Machine-learning estimates, not calculations

According to surrogate r²SCAN+rVV10, Sr(111) on ZnO(11−20) (wurtzite structure) (remark: this method failed a lab check: a work of adhesion's change between two substrates) has a W_sep of 1.58 J/m².
At the surrogate r²SCAN+rVV10 level, a Cd(0001) [P63/mmc]/TiSi2(021) [Cmcm] junction shows a W_sep of 1.18 J/m².
According to surrogate r²SCAN+rVV10, a LaZn5(10-10) [P6/mmm]/AuSn(10-10) [P63/mmc] junction has a W_sep of 2.24 J/m².
At the surrogate r²SCAN+rVV10 level, a MnAs(10-10) [P63/mmc]/AlGaN2(100) [Pmc21] [wurtzite (11-20)] junction (remark: this method failed a lab check: work of separation) shows a W_sep of 1.08 J/m².
According to surrogate r²SCAN+rVV10, Cmcm CaAg(111) on P6/mmm NdGa2(10-12) has a W_sep of 1.7 J/m².
At the surrogate r²SCAN+rVV10 level, R-3m Y2C(0001) on P-3m1 TiTe2(0001) shows a W_sep of 2.55 J/m².
According to surrogate r²SCAN+rVV10, the ζ-Fe2N-type Mo2C(111)/Ta(110) interface (remark: this method has passed no lab check, and failed one on pairs that react) has a W_sep of 4.46 J/m².
At the surrogate r²SCAN+rVV10 level, the B-type pentoxide-type Nb2O5(110)/Au(001) interface (remark: this method failed a lab check: a work of adhesion's change between two substrates) shows a W_sep of 0.69 J/m².
At the surrogate r²SCAN+rVV10 level, a Ti3AlC2(0001) [P63/mmc]/GdAlO3(110) [Pnma] junction (remark: this method failed a lab check: work of separation) shows a W_sep of 2.58 J/m².
According to surrogate r²SCAN+rVV10, a LaPt2(110) [Fd-3m]/Li2Te(110) [Fm-3m] junction (remark: this method failed a lab check: work of separation) has a W_sep of 0.98 J/m².
At the surrogate r²SCAN+rVV10 level, a CuAu(110) [P4/mmm]/ZnSe(110) [F-43m] junction (remark: this method failed a lab check: work of separation) shows a W_sep of 0.99 J/m².
At the surrogate r²SCAN+rVV10 level, an YH2(111) [Fm-3m]/LiBr(100) [Fm-3m] junction (remark: this method failed a lab check: work of separation) shows a W_sep of 0.4 J/m².
At the surrogate r²SCAN+rVV10 level, P63/mmc V2GaC(0001) on P4/mmm TiAl(110) shows a W_sep of 4.16 J/m².
At the surrogate r²SCAN+rVV10 level, a ZrSi(010) [Cmcm]/HfSi(110) [Pnma] junction shows a W_sep of 2.58 J/m².
At the surrogate r²SCAN+rVV10 level, an Al(111) [Fm-3m]/Sn2S3(001) [Pnma] junction (remark: this method failed a lab check: work of separation) shows a W_sep of 0.78 J/m².
According to surrogate r²SCAN+rVV10, F-43m BeSe(110) on Ia-3 Sc2O3(110) has a W_sep of 1.8 J/m².